Specification: ML-estimated transverse velocity of Zn4Mg2NdF15, 2.5 km s⁻¹